# A fitted model's guesses (not first-principles results)

## tetragonal uranium molybdenum germanide (U5MoGe2) (P-4m2, tetragonal)
ML-DFT-r2SCAN results
solar absorptance of an opaque sample: 34.9 %

## monoclinic Y-Ru-Sn compound Y3RuSn3 (C2/m, monoclinic)
ML-DFT-r2SCAN results
solar absorptance of an opaque sample: 51.5 %

## rhombohedral Ba-Ca-V compound BaCaV3 (R-3, rhombohedral)
ML-DFT-r2SCAN results
solar absorptance of an opaque sample: 44.6 %

## tetragonal Er-Ti-Ga-Rh compound Er4TiGaRh (I4mm, tetragonal)
ML-DFT-r2SCAN results
solar absorptance of an opaque sample: 44.0 %

## Sr2InGa3Ni4 (P-4m2)
ML-DFT-r2SCAN results
solar absorptance of an opaque sample: 34.1 %

## orthorhombic Zr-Ir-Pd compound Zr2IrPd (Amm2, orthorhombic)
ML-DFT-r2SCAN results
solar absorptance of an opaque sample: 42.6 %

## orthorhombic Y-Pt-Zn compound Y2Pt5Zn5 (Pmmm, orthorhombic)
ML-DFT-r2SCAN results
solar absorptance of an opaque sample: 33.8 %

## orthorhombic Sr-Be-Sn compound SrBe5Sn2 (Immm, orthorhombic)
ML-DFT-r2SCAN results
solar absorptance of an opaque sample: 49.8 %

## orthorhombic Sc-Co-Zn compound ScCo6Zn6 (Immm, orthorhombic)
ML-DFT-r2SCAN results
solar absorptance of an opaque sample: 36.6 %

## tetragonal In-Au-Zn compound In3AuZn2 (P4/mmm, tetragonal)
ML-DFT-r2SCAN results
solar absorptance of an opaque sample: 13.7 %

## CaCuGaP2 (I-4m2)
ML-DFT-r2SCAN results
solar absorptance of an opaque sample: 61.0 %

## monoclinic Mg-Sc-Co-Rh compound MgSc5Co2Rh4 (C2, monoclinic)
ML-DFT-r2SCAN results
solar absorptance of an opaque sample: 43.7 %

## tetragonal calcium ruthenium rhodium boride (CaRuRhB2) (I-4m2, tetragonal)
ML-DFT-r2SCAN results
solar absorptance of an opaque sample: 58.4 %

## trigonal Fe9PoRh12Sb2 (P-3m1, trigonal)
ML-DFT-r2SCAN results
solar absorptance of an opaque sample: 42.6 %

## Ca2Si2AgSnRh6 (P-6m2)
ML-DFT-r2SCAN results
solar absorptance of an opaque sample: 39.7 %

## tetragonal barium praseodymium zinc oxide (BaPrZn2O5) (P4/mmm, tetragonal)
ML-r2SCAN+U results
solar absorptance of an opaque sample: 74.9 %